Surrogate-model predictions

Task: estimate the surrogate r2SCAN+rVV10 result for fcc Au(100) on top of tetragonal MnGa(001).
Answer: work of separation (WoS) 3.54 J/m^2

Q: What does surrogate r2SCAN+rVV10 give for P31c Ge3N4(10-10) on Fm-3m Rb2Se(110)?
A: The work of separation (WoS) is 1.77 J/m^2.

Q: What does surrogate r2SCAN+rVV10 give for cubic YIr2(100) on top of TaN(10-11) (P-6m2)?
A: The work of separation (WoS) is 4.01 J/m^2.

Task: estimate the surrogate r2SCAN+rVV10 result for FeB-type ZrGe(001) on top of D0a TaNi3(010).
Answer: work of separation (WoS) 3.58 J/m^2

Task: estimate the surrogate r2SCAN+rVV10 result for hexagonal MoC(10-10) on top of cubic SrPd2(100).
Answer: work of separation (WoS) 3.44 J/m^2

Q: What does surrogate r2SCAN+rVV10 give for orthorhombic SrSn(111) on top of fcc Rh(111)?
A: The work of separation (WoS) is 2.63 J/m^2.

Q: What does surrogate r2SCAN+rVV10 give for the HfC(001) (rock salt type)–Ni(001) interface (remark: this method has passed no lab check, and failed one on pairs that react)?
A: The interfacial cleavage energy is 3.25 J/m^2.

Task: estimate the surrogate r2SCAN+rVV10 result for orthorhombic Hf3AlN(010) on top of tetragonal TiH2(101).
Answer: work of separation (WoS) 2.73 J/m^2

Q: What does surrogate r2SCAN+rVV10 give for L12 ScRh3(100) on top of zircon-type HfSiO4(101) (remark: this method failed a lab check: work of separation)?
A: The work of separation (WoS) is 1.97 J/m^2.

Q: What does surrogate r2SCAN+rVV10 give for cubic TmAu(111) on top of tetragonal TaAs(001)?
A: The work of separation (WoS) is 3.03 J/m^2.

Q: What does surrogate r2SCAN+rVV10 give for hexagonal Hf(0001) on top of hexagonal CdS(0001)A (remark: this method failed a lab check: work of separation)?
A: The work of separation (WoS) is 2.84 J/m^2.

Task: estimate the surrogate r2SCAN+rVV10 result for cubic TaC(100) on top of MAX-phase Ti2GaN(10-11).
Answer: work of separation (WoS) 2.16 J/m^2

Task: estimate the surrogate r2SCAN+rVV10 result for cubic LaSb(100) on top of orthorhombic Hf3AlN(001).
Answer: work of separation (WoS) 1.67 J/m^2

Task: estimate the surrogate r2SCAN+rVV10 result for R-3m HgIn(10-14) on P4/nmm ZrS(001).
Answer: work of separation (WoS) 0.82 J/m^2

Task: estimate the surrogate r2SCAN+rVV10 result for tetragonal Ti4O5(101) on top of hexagonal Ti(0001).
Answer: work of separation (WoS) 4 J/m^2

Task: estimate the surrogate r2SCAN+rVV10 result for cubic NaCl(110) on top of monoclinic InTaO4(010).
Answer: work of separation (WoS) 0.5 J/m^2